# ML estimates for real and hypothetical materials

- TiSb (P63/mmc): ML-r²SCAN cohesive energy 4.2 eV per atom
- Li2GeO3 (lithium metagermanate) (Cmc21): ML-r2SCAN+rVV10 cohesive energy 4.8 eV per atom
- Rb2Nd3PtC6N9 (P21/m): ML-r2SCAN+rVV10 cohesive energy 6.0 eV per atom
- Zn2Pd8Nb (C2/m): ML-r²SCAN cohesive energy 4.2 eV per atom